Surrogate-model predictions

orthorhombic Ru4Si3(010) grown on orthorhombic Sr2Sn(001)
functional: estimated r2SCAN+rVV10
remark: this method failed a lab check: work of separation
interface separation energy: 1.9 J m-2

Cmcm ScSi(010) on R3m BaTiO3(11-20)
functional: estimated r2SCAN+rVV10
remark: this method failed a lab check: work of separation
interface separation energy: 1.5 J m-2

P63/mmc Ru(10-11) on Pm-3m YbHg(110)
functional: estimated r2SCAN+rVV10
interface separation energy: 3.2 J m-2

hexagonal NbAu2(10-10) grown on rhombohedral CaGa2As2(10-14)
functional: estimated r2SCAN+rVV10
remark: this method failed a lab check: work of separation
interface separation energy: 2.5 J m-2

tetragonal BiOI(001) grown on hexagonal MoSe2(0001)
functional: estimated r2SCAN+rVV10
interface separation energy: 0.3 J m-2

Cr(110)–Ta-ended aluminium diboride-type TaB2(0001) interface
functional: estimated r2SCAN+rVV10
remark: this method has passed no lab check, and failed one on pairs that react
work of interfacial separation per unit area: 5 J m-2

Pnma Pd3B(001) on Fd-3m LaPt2(110)
functional: estimated r2SCAN+rVV10
interface separation energy: 2.9 J m-2

monoclinic HfS3(001) grown on SiO2(100) [I-42d]
functional: estimated r2SCAN+rVV10
interface separation energy: 0.7 J m-2

cubic Cs2GeF6(111) grown on tetragonal LuVO4(100)
functional: estimated r2SCAN+rVV10
interface separation energy: 0.2 J m-2

cubic Li2Te(111) grown on cubic NaH(100)
functional: estimated r2SCAN+rVV10
interface separation energy: 0.3 J m-2

Pnma Ru4Si3(010) on Pm-3m YZn(110)
functional: estimated r2SCAN+rVV10
interface separation energy: 3.3 J m-2

Pd(111)–B-ended aluminium diboride-type YB2(0001) interface
functional: estimated r2SCAN+rVV10
remark: this method has passed no lab check, and failed one on pairs that react
work of interfacial separation per unit area: 4.9 J m-2

hexagonal V2AlC(0001) grown on trigonal PtSe2(0001)
functional: estimated r2SCAN+rVV10
interface separation energy: 2.5 J m-2

cubic ZrIr3(100) grown on tetragonal Ni3P(100)
functional: estimated r2SCAN+rVV10
interface separation energy: 4.3 J m-2

Pnma Ca2Sn(100) on Pna21 MgSiN2(100)
functional: estimated r2SCAN+rVV10
interface separation energy: 1.5 J m-2

Fm-3m ErSb(100) on Fm-3m DyH2(111)
functional: estimated r2SCAN+rVV10
interface separation energy: 1.3 J m-2